Predictions of a model fitted to DFT for real and hypothetical materials (not calculations)

With ML-r2SCAN+U, we obtain for Zn2O(PO4) (C2/c) a maximum phonon frequency of 1188 cm-1.
Calculations on CaVO3F (C2/m) with ML-r2SCAN yield a maximum phonon frequency of 1020 cm-1.
Calculations on Ca3SbN (P6_3/mmc) with ML-r2SCAN+rVV10 yield a maximum phonon frequency of 578 cm-1.
Calculations on ZnMgTcF6 (P312) with ML-r2SCAN+U yield a maximum phonon frequency of 554 cm-1.
Calculations on RaNiS2 (Cmcm) with ML-r2SCAN+rVV10 yield a maximum phonon frequency of 360 cm-1.
Calculations on ErFeO3 orthoferrite with ML-r2SCAN+U yield a maximum phonon frequency of 671 cm-1.
Calculations on NaGaO2 (P6_3/mmc) with ML-r2SCAN yield a maximum phonon frequency of 659 cm-1.
With ML-r2SCAN, we obtain for Ba3Tb2O5Cl2 (I4/mmm) a maximum phonon frequency of 685 cm-1.
With ML-r2SCAN+rVV10, we obtain for SrRuH8 (I-4m2) a maximum phonon frequency of 2403 cm-1.
Calculations on Ni3AgSi6 (R-3m) with ML-r2SCAN yield a maximum phonon frequency of 452 cm-1.
Calculations on CuV2F12 (P-1) with ML-r2SCAN+rVV10 yield a maximum phonon frequency of 826 cm-1.
Calculations on BiMg2FeO6 (R3) with ML-r2SCAN+U yield a maximum phonon frequency of 656 cm-1.
Calculations on MnGa2TeO8 (Cmmm) with ML-r2SCAN+U yield a maximum phonon frequency of 824 cm-1.
Calculations on CdPt(SbO4)2 (C2/m) with ML-r2SCAN yield a maximum phonon frequency of 801 cm-1.
With ML-r2SCAN, we obtain for Al4AgSb2Pt4 (Cmcm) a maximum phonon frequency of 357 cm-1.
With ML-r2SCAN+rVV10, we obtain for Zn2Ga2Se3O2 (P-3m1) a maximum phonon frequency of 750 cm-1.